Output of a DFT surrogate for possibly hypothetical materials.

| Formula | Space group | Case | Theory | Remark | Result |
|---|---|---|---|---|---|
| GeAl3 | I4/mmm, No. 139 | - | ML-DFT-r2SCAN | without LO-TO splitting | top zone-centre optical mode 309 cm^-1 |
| MnV2Se4S2 | R3m, No. 160 | - | ML-DFT-HSE06 | - | predicted E_gap 0.00 eV |
| ZnInPS | Pmn2_1, No. 31 | temperature: 300 | ML-DFT-r2SCAN | - | average LTC at 300 K excluding isotope scattering, from r2SCAN Boltzmann transport calculations 20.4 W/mK |
| BaP10 | Cmc2_1, No. 36 | silicon on the phosphorus site (Si_P) | ML-DFT-HSE06 | further charges may be stable | (0/+1) donor level above the valence band 0.75 eV |
| Bi2CrRhO6 | R3, No. 146 | (01-15) face, from the bulk band edges | ML-DFT-HSE06 | - | ionization potential 5.60 eV |
| Bi(0001)/BiOCl(001) interface | - | - | ML-r2SCAN+rVV10 with HSE06 band edges | - | Ec − EF at the interface -0.03 eV |
| Sc2Ti3Co4O15 | P2_1, No. 4 | - | ML-r2SCAN+U | - | predicted E_gap 1.99 eV |
| Mo3Si in contact with c-BN(110) | - | - | ML-DFT-r2SCAN | - | interfacial energy 3.97 J/m^2 |
| TiV2MoO10 | P2_1, No. 4 | (10-1) face | an ML model of the study of adsorption in HSE06+D4 (starting from r2SCAN+rVV10's structures) | - | HSE06+D4 adsorption energy of hydrogen -1.09 eV |
| bilayer TaMoS4 | - | - | ML-r2SCAN+rVV10 | this method failed a lab check | work of separation 0.376 J/m^2 |
| KCeAuSe3 | Cmcm, No. 63 | (021) face | ML-r2SCAN+rVV10 | - | ionization potential 4.79 eV |
| K2MnP2O7 | P2_1/c, No. 14 | - | ML-r2SCAN+U | - | mh 23.4 m0 |